Estimates for ideal, clean interfaces

cubic ytterbium(111) covered by hexagonal tungsten carbide (10-11) by ML-estimated r2SCAN+rVV10 → work of interfacial separation 2.59 J/m2
trigonal tantalum hemicarbide (0001) covered by tetragonal tantalum arsenide (001) by ML-estimated r2SCAN+rVV10 → work of interfacial separation 4.59 J/m2
cubic ThGe(100) covered by cubic YPd3(100) by ML-estimated r2SCAN+rVV10 → work of interfacial separation 3.01 J/m2
P63/mmc ZrNi3(10-10) on P63/mmc Ho(0001) by ML-estimated r2SCAN+rVV10 → work of interfacial separation 3.82 J/m2
orthorhombic sodium tetrafluoroaluminate (010) covered by trigonal actinium oxide (0001) by ML-estimated r2SCAN+rVV10 → work of interfacial separation 0.82 J/m2
cubic calcium telluride (100) covered by cubic Ti3AlC(100) by ML-estimated r2SCAN+rVV10 (remark: this method failed a lab check: work of separation) → work of interfacial separation 0.97 J/m2
Cmcm Nb2B3(010) on P-3m1 SnS2(0001) by ML-estimated r2SCAN+rVV10 (remark: this method failed a lab check: work of separation) → work of interfacial separation 2.95 J/m2
I41/amd Sn(100) on R-3m BaSiF6(11-20) by ML-estimated r2SCAN+rVV10 (remark: this method failed a lab check: work of separation) → work of interfacial separation 0.27 J/m2
Li(110) on S-ended Ti2SC(0001) (211 MAX structure) by ML-estimated r2SCAN+rVV10 (remark: this method has passed no lab check, and failed one on pairs that react) → work of separation (WoS) 2.94 J/m2
Pnna GeAsSe(001) on Pm-3m LaAlO3(110) by ML-estimated r2SCAN+rVV10 → work of interfacial separation 0.32 J/m2
P41212 SiO2(100) on Fm-3m CdO(100) by ML-estimated r2SCAN+rVV10 → work of interfacial separation 2.09 J/m2
trigonal tin disulfide (0001) covered by cubic yttrium dihydride (111) by ML-estimated r2SCAN+rVV10 (remark: this method failed a lab check: work of separation) → work of interfacial separation 2.12 J/m2
tetragonal ditantalum boride (001) covered by orthorhombic tantalum monoboride (010) by ML-estimated r2SCAN+rVV10 → work of interfacial separation 5.54 J/m2
P63/mmc Ru(0001) on R-3m LiPb(11-20) by ML-estimated r2SCAN+rVV10 → work of interfacial separation 2.54 J/m2
cubic Co2MnSi(111) covered by cubic LaMg(100) by ML-estimated r2SCAN+rVV10 → work of interfacial separation 3.24 J/m2
tetragonal thorium oxyselenide (001) covered by hexagonal tungsten mononitride (0001) by ML-estimated r2SCAN+rVV10 (remark: this method failed a lab check: work of separation) → work of interfacial separation 1.64 J/m2